Surrogate-model predictions

Within ML-estimated HSE06, the first-neighbour pair formed by the N-on-O substitution and Al substituting for Zn in B4 ZnO is found to have a stabilization energy of the pair in Al_Zn(+1) + N_O(-1) → Al_Zn–N_O(0) of 0.85 eV.
Interstitial S atoms in the +1 charge state in ZnTe (zinc-blende) was studied in ML-HSE06, where its migration enthalpy equals 0.69 eV.
As on C's site next to Be on Si's site in 4H-SiC was studied in ML-predicted HSE06, where its binding energy (positive if they attract) (As_C(+1) + Be_Si(-1) → As_C–Be_Si(0)) equals 1.52 eV.
The first-neighbour pair formed by C at a site normally held by Hf and the Sn_Hf substitutional defect in monoclinic HfO2 (space group P21/c) was studied in ML-estimated HSE06 (remark: shallow levels aren't counted), where its position of the +3/+2 level above the VBM equals 0.3 eV.
Within estimated HSE06, Sn-site Ge with an adjacent Sn vacancy with charge -4 in SnO2 (rutile) is found to have an energy barrier for diffusion (excluding formation) of 2.45 eV.
Ca substituting for Al paired with Lu on the Al site in θ-Al2O3 was studied in estimated HSE06, where its binding energy (positive if they attract) (Ca_Al(+1) + Lu_Al(+1) → Ca_Al–Lu_Al(+2)) equals 0.03 eV.
Within ML-HSE06, substitutional Be on the In sublattice next to a Mg_Ga substitution in crystalline InGaZnO4, with Ga and Zn ordered in rows is found to have a binding energy evaluated at mid-gap of -0.2 eV.
Within estimated HSE06, a single Ca atom replacing Al in the first coordination shell of substitutional Ba on the Al site in zinc-blende AlAs is found to have a stabilization energy of the pair in Ba_Al(0) + Ca_Al(-1) → Ba_Al–Ca_Al(-1) of 0.2 eV.
Within ML-estimated HSE06, interstitial H directly beside a single Fe interstitial in diamond (C) (remark: shallow levels aren't counted) is found to have a transition level below conduction band (+1/0) of 2.31 eV.
A Cu atom at an interstitial site beside As at a Ga site in wurtzite GaN was studied in surrogate HSE06, where its binding energy with the Fermi level at the conduction band's bottom equals 1.02 eV.
B at a site normally held by Ga and S substituting for O on neighbouring sites in monoclinic Ga2O3 was studied in estimated HSE06 (remark: shallow levels aren't counted), where its transition level below conduction band (+4/+2) equals 2.75 eV.
Within ML-HSE06, the W_Mo-S_i complex in bulk 2H-MoS2 is found to have a Fermi-level-dependent binding energy at the conduction band's bottom of 0.14 eV.
Cd on Si's site next to interstitial Na in low quartz (SiO2) was studied in ML-predicted HSE06 (remark: shallow levels aren't counted), where its energy of the +1/0 transition below the conduction band bottom equals 6.94 eV.
Within surrogate HSE06, Mo occupying one La site as a nearest neighbour of the V_O defect in rhombohedral LaAlO3 is found to have a binding energy (positive if they attract) (between neutral defects) of 0.54 eV.
S replacing a N atom beside Cl at a N site in wurtzite AlN was studied in surrogate HSE06 (remark: shallow levels aren't counted), where its transition level above valence band (+2/+1) equals 4.23 eV.
Within ML-estimated HSE06, I at a site normally held by O paired with one Re atom in place of a host Sc atom at nearest-neighbour distance in cubic Sc2O3 (space group Ia-3) (remark: shallow levels aren't counted) is found to have a thermodynamic +5/+4 level above the valence band of 0.02 eV.
The Ge-on-In substitution and the Ni interstitial on neighbouring sites in bixbyite In2O3 was studied in ML-estimated HSE06, where its E_B (neutral) equals 0.35 eV.
Within ML-estimated HSE06, the P_Ge-Zn_Ge pair in SiGe, ordered as zinc blende (the real alloy is random) is found to have a binding energy of the pair in charge state -1 of 0.65 eV.
Within estimated HSE06, the B_Hf-Zn_Hf pair in HfZrO4 (space group Pc) (an ordered alloy) is found to have a complex binding energy for total charge +2 of 1.28 eV.
Cadmium migration by the vacancy mechanism in InP (space group F-43m) (zinc-blende, on In's site, paired with a vacancy of In, charge -4) was studied in estimated r2SCAN, where its hopping barrier for long-range diffusion equals 1.76 eV.
Within estimated HSE06, the Si_Zr-W_Zr complex in monoclinic ZrO2 (space group P21/c) is found to have a charge-conserving binding energy for Si_Zr(0) + W_Zr(+1) → Si_Zr–W_Zr(+1) of 0.35 eV.
Within ML-estimated hybrid DFT (HSE06), vanadium (V, which isn't a vacancy) on Si's site next to interstitial Ni in diamond cubic Si (space group Fd-3m) is found to have a pair binding energy ((vanadium_{Si}–Niᵢ)⁺ from vanadium_{Si}⁺ + Niᵢ⁰, positive if bound) of 0.26 eV.
Within ML-predicted HSE06, Mn(i)(+1) in Ge (space group Fd-3m) (diamond-cubic) is found to have a kinetic barrier to long-range diffusion of 0.37 eV.
Ca on Mg's site next to Cd on Mg's site in rock-salt MgO was studied in ML-estimated HSE06, where its binding energy of the 0 complex equals 0.02 eV.
Within ML-predicted HSE06, Cl atom at an interstitial site in charge state +1 in bulk 2H-WS2 is found to have a diffusion barrier of 0.9 eV.
Within ML-r2SCAN, La migration by the vacancy mechanism in CoSi2 (space group Fm-3m) (fluorite-type, on Co's site, paired with a vacancy of Co) is found to have a migration enthalpy of 2.88 eV.
Within ML-estimated HSE06, Ga occupying one B site in the first coordination shell of the Si_B substitutional defect in cubic BN (remark: shallow levels aren't counted) is found to have a location of ε(+1/0) above the valence band edge of 4.98 eV.
A nearest-neighbor pair of a V_O vacancy and Re in place of one La atom in hexagonal La2O3 (space group P-3m1) was studied in ML-predicted HSE06 (remark: shallow levels aren't counted), where its transition level above valence band (+2/+1) equals 3.68 eV.
Within estimated r2SCAN, S(F) diffusing via V(F) [+2] in YF3 (space group Pnma) (orthorhombic) is found to have a diffusion barrier of 1.14 eV.
The +2 state of Pt interstitial in ZrSiO4 (space group I41/amd) (zircon-type) was studied in ML-estimated r2SCAN, where its migration barrier equals 1.14 eV.